{"compound": "TaGaBa2O6", "space_group": "Fm-3m, no. 225", "method": "ML-r²SCAN", "remark": "without LO-TO splitting", "highest Γ-point phonon frequency [cm⁻¹]": 796}
{"compound": "Ru2Sr2O5", "space_group": "Pbam, no. 55", "method": "ML-r²SCAN", "remark": "without LO-TO splitting", "highest Γ-point phonon frequency [cm⁻¹]": 668}
{"compound": "AlYN2", "space_group": "Pna2_1, no. 33", "method": "ML-r²SCAN", "remark": "without LO-TO splitting", "highest Γ-point phonon frequency [cm⁻¹]": 759}
{"compound": "VLiRb2F6", "space_group": "P-1, no. 2", "method": "ML-r2SCAN+U", "remark": "without LO-TO splitting", "highest Γ-point phonon frequency [cm⁻¹]": 561}
{"compound": "GaCa2SrO", "space_group": "Cmm2, no. 35", "method": "ML-r²SCAN", "remark": "without LO-TO splitting", "highest Γ-point phonon frequency [cm⁻¹]": 369}
{"compound": "Bi3SnB2ClO8", "space_group": "R32, no. 155", "method": "ML-r²SCAN", "remark": "without LO-TO splitting", "highest Γ-point phonon frequency [cm⁻¹]": 1173}
{"compound": "Ca4LiB3N6", "space_group": "Im-3m, no. 229", "method": "ML-r²SCAN", "remark": "without LO-TO splitting", "highest Γ-point phonon frequency [cm⁻¹]": 1770}
{"compound": "TaNbO5", "space_group": "Pnma", "method": "ML-r2SCAN+U+rVV10", "remark": "without LO-TO splitting", "highest Γ-point phonon frequency [cm⁻¹]": 1035}